Surrogate-model predictions

formula	theory	remark	work of separation [J/m²]
P6/mmm ThNi2(10-10)/P21/m HfTe3(001)	ML-r²SCAN+rVV10	-	2.1
Fm-3m YP(100)/I4/mcm AgAuF4(110)	ML-r²SCAN+rVV10	this method failed a lab check: work of separation	1.6
Fm-3m CsH(100)/P-3m1 SnS2(0001)	ML-r²SCAN+rVV10	-	0.3
Fm-3m NbN(100)/P4/nmm InBi(001)	ML-r²SCAN+rVV10	-	0.9
P3121 B2O3(01-11)/Fm-3m NaI(100)	ML-r²SCAN+rVV10	-	0.3
Pm-3m LaSn3(111)/P6/mmm LaGa2(0001)	ML-r²SCAN+rVV10	-	2
Pm-3m FeCo(110)/I4/mmm Bi2O2Te(103)	ML-r²SCAN+rVV10	this method failed a lab check: work of separation	2
P63/mmc Mo2GaC(10-12)/I4/mmm MoSi2(101)	ML-r²SCAN+rVV10	-	2.8